{"formula": "Co6Mg15NiPd3", "sg": "C2/c", "xc": "ML-DFT (r2SCAN)", "absorption cross section per unit volume of a small sphere in water from 400 to 700 nm [μm²/μm³]": 18.1}
{"formula": "Al10GaPd7RuSc", "sg": "F-43m", "xc": "ML-DFT (r2SCAN)", "absorption cross section per unit volume of a small sphere in water from 400 to 700 nm [μm²/μm³]": 18.6}
{"formula": "InIrTe2", "sg": "I4/mcm", "xc": "ML-r2SCAN+rVV10", "absorption cross section per unit volume of a small sphere in water from 400 to 700 nm [μm²/μm³]": 9.5}
{"formula": "La3Ru4Sc8Sr", "sg": "Cc", "xc": "ML-DFT (r2SCAN)", "absorption cross section per unit volume of a small sphere in water from 400 to 700 nm [μm²/μm³]": 14.5}
{"formula": "Al6GePt", "sg": "Pm-3", "xc": "ML-DFT (r2SCAN)", "absorption cross section per unit volume of a small sphere in water from 400 to 700 nm [μm²/μm³]": 8.71}
{"formula": "BaScGa2GePd3", "sg": "I4/mmm", "xc": "ML-DFT (r2SCAN)", "absorption cross section per unit volume of a small sphere in water from 400 to 700 nm [μm²/μm³]": 21.6}
{"formula": "Ca3Mg9Ag2", "sg": "Immm", "xc": "ML-DFT (r2SCAN)", "absorption cross section per unit volume of a small sphere in water from 400 to 700 nm [μm²/μm³]": 26.1}
{"formula": "AgSc8Zn6", "sg": "R-3", "xc": "ML-DFT (r2SCAN)", "absorption cross section per unit volume of a small sphere in water from 400 to 700 nm [μm²/μm³]": 18.5}
{"formula": "Ba2Li13Pt4", "sg": "Cm", "xc": "ML-DFT (r2SCAN)", "absorption cross section per unit volume of a small sphere in water from 400 to 700 nm [μm²/μm³]": 30.8}
{"formula": "Ag2Ir3Pt", "sg": "P2_1/m", "xc": "ML-DFT (r2SCAN)", "absorption cross section per unit volume of a small sphere in water from 400 to 700 nm [μm²/μm³]": 11.1}
{"formula": "Mg5Rh6W", "sg": "Immm", "xc": "ML-DFT (r2SCAN)", "absorption cross section per unit volume of a small sphere in water from 400 to 700 nm [μm²/μm³]": 13.5}
{"formula": "CaInPdPt", "sg": "R3m", "xc": "ML-DFT (r2SCAN)", "absorption cross section per unit volume of a small sphere in water from 400 to 700 nm [μm²/μm³]": 30.5}
{"formula": "BiGeSe4", "sg": "I4mm", "xc": "ML-r2SCAN+rVV10", "absorption cross section per unit volume of a small sphere in water from 400 to 700 nm [μm²/μm³]": 9.1}
{"formula": "Er2P3Y", "sg": "P-62m", "xc": "ML-r2SCAN+rVV10", "absorption cross section per unit volume of a small sphere in water from 400 to 700 nm [μm²/μm³]": 11.1}
{"formula": "Ba4Zr3", "sg": "I-43d", "xc": "ML-r2SCAN+rVV10", "absorption cross section per unit volume of a small sphere in water from 400 to 700 nm [μm²/μm³]": 24.1}
{"formula": "AuMn3Rb4", "sg": "Pmm2", "xc": "ML-DFT (r2SCAN)", "absorption cross section per unit volume of a small sphere in water from 400 to 700 nm [μm²/μm³]": 27.8}
{"formula": "Sc3GeSe2", "sg": "Fddd", "xc": "ML-DFT (r2SCAN)", "absorption cross section per unit volume of a small sphere in water from 400 to 700 nm [μm²/μm³]": 15.7}
{"formula": "Ca2Al3", "sg": "Fdd2", "xc": "ML-DFT (r2SCAN)", "absorption cross section per unit volume of a small sphere in water from 400 to 700 nm [μm²/μm³]": 20.1}
{"formula": "CaZnTa4", "sg": "Cmcm", "xc": "ML-DFT (r2SCAN)", "absorption cross section per unit volume of a small sphere in water from 400 to 700 nm [μm²/μm³]": 16.0}
{"formula": "Pt18Rh6Ru6Zn5", "sg": "Pmmm", "xc": "ML-DFT (r2SCAN)", "absorption cross section per unit volume of a small sphere in water from 400 to 700 nm [μm²/μm³]": 9.6}
{"formula": "N4RuV6", "sg": "Cmcm", "xc": "ML-DFT (r2SCAN)", "absorption cross section per unit volume of a small sphere in water from 400 to 700 nm [μm²/μm³]": 13.6}
{"formula": "InRh4Y", "sg": "F-43m", "xc": "ML-DFT (r2SCAN)", "absorption cross section per unit volume of a small sphere in water from 400 to 700 nm [μm²/μm³]": 14.2}
{"formula": "Co3Cu2Al9", "sg": "P63/mmc", "xc": "ML-DFT (r2SCAN)", "absorption cross section per unit volume of a small sphere in water from 400 to 700 nm [μm²/μm³]": 11.5}
{"formula": "Au3Mg4Zn9", "sg": "P4_2/mcm", "xc": "ML-DFT (r2SCAN)", "absorption cross section per unit volume of a small sphere in water from 400 to 700 nm [μm²/μm³]": 8.57}